Estimates, from a fitted model

For each compound: ML-estimated fundamental band gap [eV]; ML-estimated Debye temperature [K]; ML-estimated heat conductivity [W/(m K)]; ML-estimated volume modulus [GPa]
Mg₂SnSe₄ = 1.8 243 1.33 42.9
Ba₀.₂Sr₀.₈TmAgSe₃ = 2.1 218 0.93 52
Cs6SbSe6 = 2.0 115 0.433 13.8
CdSe₀.₁S₀.₉ = 2.3 212 5.5 60
AlSb₀.₅As₀.₅ = 1.7 335 23.2 67
CoGa₂SeS₃ = 1.9 274 3.53 45.6
(NH₄)₃LaO₈ = 5.2 323 1.10 23.8
BaNaSiO3F = 6.5 382 1.41 68
Fe0.96Ni0.04ZnAsO = 0.56 306 4.05 86
hexagonal Zn₀.₆Ba₀.₄O (space group #186) = 3.8 340 2.85 98
BaAgSbSe3 = 1.6 177 0.437 32.3
monoclinic SbTeOs₀.₆Ru₀.₄ (space group #14) = 0.31 309 4.52 113
La₀.₉₅Y₀.₀₅BiFe₂O₆ = 2.1 389 2.69 144
KTmSe₂ = 3.2 237 2.90 41.2
Te₀.₀₁P₀.₉₉ = 0.8 307 13.8 24.0
K₃PW₃O₁₃ = 3.4 300 1.35 58